This document contains no calculations or measurements, only machine-learned estimates of what each named method would give. Some random noise has been added.

The ML-predicted r2SCAN functional places the relaxed work of separation (impurity left on the energetically preferred surface) for NaCl(001) (rock salt structure) covered first with an amount of F equivalent to 1/4 ML and then with TiN(001) (remark: not checked against measurements) at 0.2 J/m².
We report the ML-predicted HSE06 neutral binding energy (referenced to the two isolated neutral defects, positive if pairing is favoured) for a defect pair in CeO2 (Fm-3m) with Si on the Ce sublattice next to a single W interstitial as 2.7 eV.
The ML-predicted r2SCAN value of the work of separation for the Au(001)-on-MoO2(010) (tugarinovite structure) interface carrying a sheet density of 4.3e14 Si atoms per cm² (remark: not checked against measurements) is 0.5 J/m².
Q: What is the ML-predicted HSE06 defect binding energy (pair and separate parts all uncharged, positive means bound) for substitutional Li on the Zr site as a nearest neighbour of an extra Ag atom between lattice sites in HfZrO4? A: 6.3 eV.
The ML-predicted r2SCAN functional places the minimum segregation energy (interface minus semiconductor interior, at the most favourable site) for the Zn_Si substitutional defect at the interface between PdIn and SiGe(001) (remark: an idealized interface) at about -1.02 eV.
According to ML-predicted r2SCAN, the relaxed work of adhesion for Ti-ended Mn5Si3-type Ti5Si3(10-11) covered first with 7.4e14 atoms/cm² of F and then with Pb(111) (remark: not checked against measurements) equals 0.1 J/m2.
For the defect in silicon made by adding a single Na interstitial to a dopant-vacancy complex of composition In2V, the ML-predicted HSE06 sequential binding energy (energy with which the preformed neutral cluster holds one further neutral interstitial) is 1.84 eV.
[ML-predicted r2SCAN] The relaxed work of separation (cost per unit area of detaching the film, with the impurity on the more favourable face) for the Nb(110)/HfN(110) (rock salt structure) interface with a sheet density of 5.8e14 Zr atoms per cm² (remark: not checked against measurements) is 2.9 J/m2.
For Ag(001) deposited over 3.4 atoms/nm² of S on W-ended tungsten carbide-type WC(0001) (remark: this method has passed no lab check, and failed one on pairs that react), ML-predicted r2SCAN+rVV10 gives the relaxed work of separation (cost per unit area of detaching the film, with the impurity on the more favourable face) as about 1.1 J/m².
Turning to the Mo3Ge (A15)/Si(110) heterointerface hosting C substituting for Si (remark: an idealized interface), the ML-predicted r2SCAN interfacial dopant segregation energy amounts to about -0.5 eV.
The ML-predicted HSE06 data give the neutral-pair binding energy (positive when the pair is more stable than its separate neutral parts) for a single Zn interstitial paired with a single Pt interstitial at nearest-neighbour distance in TiO2 (I41/amd) as 0.0 eV.
Within the ML-predicted r2SCAN approximation, the relaxed film-substrate work of separation for the Ta(110)/HfO2(-111) (baddeleyite structure) interface with 4.6 atoms/nm² of Cr (remark: not checked against measurements) takes the value about 1.29 J/m².
[ML-predicted HSE06] The binding energy (energy released when two neutral defects form a neutral pair) for a complex of an extra vanadium atom on the monolayer and Sn occupying one Mo site at nearest-neighbour separation in monolayer MoSe2 is 3.1 eV.
